Surrogate-model predictions

* bcc Mo(111) on top of cubic HoTl(111): ML-r²SCAN+rVV10 work of separation W$_{sep}$ 3.22 J/m2
* cubic InP(110) on top of cubic Sc$_{4}$C$_{3}$(110): ML-r²SCAN+rVV10 work of separation W$_{sep}$ 2.42 J/m2
* orthorhombic YGe(111) on top of orthorhombic Cr$_{3}$C$_{2}$(100): ML-r²SCAN+rVV10 work of separation W$_{sep}$ 3.17 J/m2
* cubic YP(100) on top of rhombohedral NaHoS$_{2}$(10$\bar{1}$4): ML-r²SCAN+rVV10 (remark: this method failed a lab check: work of separation) work of separation W$_{sep}$ 1.35 J/m2
* rhombohedral ZnPtF$_{6}$(01$\bar{1}$2) on top of rhombohedral RbDyS$_{2}$(10$\bar{1}$4): ML-r²SCAN+rVV10 work of separation W$_{sep}$ 0.67 J/m2
* cubic Co$_{2}$MnSi(111) on top of cubic ZrRu(100): ML-r²SCAN+rVV10 work of separation W$_{sep}$ 4.7 J/m2
* P63mc GaN(0001)A on R-3m LiRhO2(0001): ML-r²SCAN+rVV10 work of separation W$_{sep}$ 2.38 J/m2
* bcc Li(111) on top of rhombohedral Ti$_{5}$Al$_{2}$C$_{3}$(0001): ML-r²SCAN+rVV10 work of separation W$_{sep}$ 1.91 J/m2
* NaCl-type NdTe(100) on top of tetragonal RbN$_{3}$(001): ML-r²SCAN+rVV10 (remark: this method failed a lab check: work of separation) work of separation W$_{sep}$ 0.65 J/m2
* La(111)/zircon-type ZrSiO$_{4}$(100): ML-r²SCAN+rVV10 (remark: this method failed a lab check: a work of adhesion's change between two substrates) work of separation W$_{sep}$ 1.56 J/m2
* hexagonal MnSb(10$\bar{1}$0) on top of B2 HoRh(110): ML-r²SCAN+rVV10 work of separation W$_{sep}$ 2.11 J/m2
* fcc Pt(110) on top of orthorhombic In$_{4}$Te$_{3}$(010): ML-r²SCAN+rVV10 (remark: this method failed a lab check: work of separation) work of separation W$_{sep}$ 1.87 J/m2
* orthorhombic AlInN$_{2}$(010) [wurtzite (10-10)] on top of tetragonal BiOBr(001): ML-r²SCAN+rVV10 work of separation W$_{sep}$ 0.4 J/m2
* Pm-3m HoRh(110) on R3m BaTiO3(11-20): ML-r²SCAN+rVV10 (remark: this method failed a lab check: work of separation) work of separation W$_{sep}$ 1.97 J/m2
* In(101)/Sr-terminated orthorhombic perovskite-type SrHfO$_{3}$(101): ML-r²SCAN+rVV10 (remark: this method failed a lab check: a work of adhesion's change between two substrates) work of separation W$_{sep}$ 0.71 J/m2
* Zn(0001)/fluorite-type SrF$_{2}$(111): ML-r²SCAN+rVV10 (remark: this method failed a lab check: a work of adhesion's change between two substrates) work of separation W$_{sep}$ 0.32 J/m2